| Formula | Method | Remark | Young's modulus (Y) [GPa] |
|---|---|---|---|
| amorphous Ca81Zr13Co6 | ML-DFT-r2SCAN | a learned potential made the glass; the modulus is about 15% above a fully relaxed glass's | 19.2 |
| amorphous Zr69Zn20Pd11 | ML-DFT-r2SCAN | a learned potential made the glass; the modulus is about 15% above a fully relaxed glass's | 74 |
| amorphous Te60Bi21Zr13Zn6 oxide | ML-r2SCAN+rVV10 | a learned potential made the glass | 47.8 |
| a-Zn0.4Zr0.33Hf0.16In0.11O1.545 | ML-r2SCAN+rVV10 | a learned potential made the glass | 118 |
| amorphous Ga28Ge5Se67 | ML-r2SCAN+rVV10 | a learned potential made the glass | 26.0 |
| a-Ca0.85Ti0.15OxNy (N/(N+O) = 0.06) | ML-r2SCAN+rVV10 | a learned potential made the glass | 73 |
| a-S14Si82Zn4 | ML-r2SCAN+rVV10 | a learned potential made the glass | 85 |
| a-Al0.53B0.25Ca0.22O1.39 | ML-r2SCAN+rVV10 | a learned potential made the glass | 88 |
| a-Hf0.45La0.35Si0.2O1.825 | ML-r2SCAN+rVV10 | a learned potential made the glass | 101 |
| amorphous Sb30Ge24Sn15S31 | ML-r2SCAN+rVV10 | a learned potential made the glass | 36.3 |
| a-As19Ga29S5Se47 | ML-r2SCAN+rVV10 | a learned potential made the glass | 31.3 |
| amorphous Fe74B10Nb16 | ML-DFT-r2SCAN | a learned potential made the glass; the modulus is about 15% above a fully relaxed glass's | 147 |
| amorphous Sr90Te10 oxide | ML-r2SCAN+rVV10 | a learned potential made the glass | 52.5 |
| amorphous Mg7Se82Te11 | ML-r2SCAN+rVV10 | a learned potential made the glass | 14.6 |
| Fe76W24 metallic glass | ML-DFT-r2SCAN | a learned potential made the glass; the modulus is about 15% above a fully relaxed glass's | 167 |
| a-B0.7Ti0.3O1.65 | ML-r2SCAN+rVV10 | a learned potential made the glass | 51.5 |
| amorphous Pt92Zr8 oxynitride with 66% N | ML-r2SCAN+rVV10 | a learned potential made the glass | 99 |
| a-Al0.95Sr0.05OxNy (N/(N+O) = 0.3) | ML-r2SCAN+rVV10 | a learned potential made the glass | 172 |
| a-Ga0.49In0.33Si0.18O1.59 | ML-r2SCAN+rVV10 | a learned potential made the glass | 101 |
| a-Al7Sb31Te62 | ML-r2SCAN+rVV10 | a learned potential made the glass | 20.9 |
| a-In0.7Ta0.16Mg0.08Zn0.06O1.59 | ML-r2SCAN+rVV10 | a learned potential made the glass | 107 |
| amorphous La96Sn4 oxide | ML-r2SCAN+rVV10 | a learned potential made the glass | 77 |
| Ir37Mo63 metallic glass | ML-DFT-r2SCAN | a learned potential made the glass; the modulus is about 15% above a fully relaxed glass's | 196 |
| a-B40Cr6Mo39Ti15 | ML-DFT-r2SCAN | a learned potential made the glass; the modulus is about 15% above a fully relaxed glass's | 249 |